Properties predicted by machine learning for real and hypothetical materials (not simulated directly).

Task: estimate the ML-r2SCAN+rVV10 with HSE06 band edges result for the interface between Ag(001) and SnO2(110).
Answer: n-type Schottky barrier -0.30 eV

Q: What does ML-r2SCAN+rVV10 with HSE06 band edges give for the interface between Cu(001) and Li2O(111)?
A: The n-type Schottky barrier is 4.61 eV.

Task: estimate the ML-r2SCAN+rVV10 with HSE06 band edges result for Au(111) on La2O3(0001) (A-type sesquioxide structure).
Answer: n-type Schottky barrier 3.20 eV

Task: estimate the ML-r2SCAN+rVV10 with HSE06 band edges result for the interface between CoAl(110) and ZrO2-terminated BaZrO3(001).
Answer: n-type Schottky barrier 1.67 eV